Machine-learning estimates, not calculations

Task: estimate the ML-r2SCAN+rVV10 result for Heusler Co2FeGa(100) on top of tetragonal Mn2Au(001).
Answer: work of separation W_sep 3.76 J/m^2

Task: estimate the ML-r2SCAN+rVV10 result for Fd-3m ZnAl2O4(100) on P4/nmm ThOS(001).
Answer: work of separation W_sep 2.15 J/m^2

Q: What does ML-r2SCAN+rVV10 give for fcc Al(110) on top of perovskite CaSnO3(010) (remark: this method failed a lab check: work of separation)?
A: The work of separation W_sep is 2.32 J/m^2.

Task: estimate the ML-r2SCAN+rVV10 result for C15 YPt2(110) on top of B2 VTc(111).
Answer: work of separation W_sep 4.25 J/m^2

Q: What does ML-r2SCAN+rVV10 give for monoclinic Ta2Te3(20-1) on top of rutile RuO2(101)?
A: The work of separation W_sep is 0.45 J/m^2.

Q: What does ML-r2SCAN+rVV10 give for tetragonal FePt(101) on top of rhombohedral NaScO2(0001) (remark: this method failed a lab check: work of separation)?
A: The work of separation W_sep is 0.65 J/m^2.

Q: What does ML-r2SCAN+rVV10 give for trigonal Sc2C(0001) on top of tetragonal NbAs(001)?
A: The work of separation W_sep is 3.01 J/m^2.

Q: What does ML-r2SCAN+rVV10 give for tetragonal Cu2ZnGeSe4(101) on top of trigonal MgBr2(0001)?
A: The work of separation W_sep is 0.16 J/m^2.

Task: estimate the ML-r2SCAN+rVV10 result for the Nb2O5(100)–Pt3Sn(111) interface (remark: this method failed a lab check: a work of adhesion's change between two substrates).
Answer: work of separation W_sep 0.93 J/m^2

Q: What does ML-r2SCAN+rVV10 give for rhombohedral HgIn(10-14) on top of orthorhombic PdGe(011)?
A: The work of separation W_sep is 1.62 J/m^2.

Task: estimate the ML-r2SCAN+rVV10 result for the Sn-ended Zr2SnC(0001)–Ta(110) interface (remark: this method has passed no lab check, and failed one on pairs that react).
Answer: work of separation W_sep 3.67 J/m^2

Task: estimate the ML-r2SCAN+rVV10 result for 4H SiC(11-20) on top of orthorhombic Sr2Sn(100).
Answer: work of separation W_sep 1.41 J/m^2